Properties predicted by machine learning for real and hypothetical materials.

ML-r2SCAN meta-GGA run on TlPO3 [P-1] finished: predicted minimum direct band gap with spin-orbit coupling = 3.98 eV
ML-r2SCAN+rVV10 run on SnAg3Ca3SbS8 [#2] finished: predicted minimum direct band gap with spin-orbit coupling = 1.15 eV
ML-r2SCAN+rVV10 run on K5AtBr4 [#12] finished: predicted minimum direct band gap with spin-orbit coupling = 3.30 eV
ML-r2SCAN+rVV10 run on ordered Cs0.8Rb0.2I [#71] finished: predicted minimum direct band gap with spin-orbit coupling = 4.12 eV
ML-r2SCAN meta-GGA run on Mg2Ba2RbF9 [#160] finished: predicted minimum direct band gap with spin-orbit coupling = 7.89 eV
ML-HSE06 hybrid DFT run on C2H13NbO12Se2Sn [#2] finished: predicted minimum direct band gap with spin-orbit coupling = 4.43 eV
ML-r2SCAN+rVV10 run on Al4Sb3P [P-43m] finished: predicted minimum direct band gap with spin-orbit coupling = 0.88 eV
ML-r2SCAN+rVV10 run on H8C11NO4 [P1] finished: predicted minimum direct band gap with spin-orbit coupling = 2.23 eV